Learned estimates of DFT results (not calculations).

* Y0.66Zr0.34O1.67 glass: ML-r2SCAN+rVV10 (remark: a learned potential made the glass) formation energy relative to the pure elements -3.77 eV atom⁻¹
* cubic Al(110)/tetragonal CdZnTe2(001) [zincblende (100)] stack: ML-r2SCAN+rVV10 with HSE06 band edges (remark: this method failed a lab check) Φ_Bn 0.74 eV
* Nb4TiYSe2S7 (P6322), (10-12) slab: ML-r²SCAN *NH3 adsorption energy ΔE from r2SCAN -1.57 eV
* AlMg2O2N (R3m): ML-r²SCAN modulus of rigidity (G) 99 GPa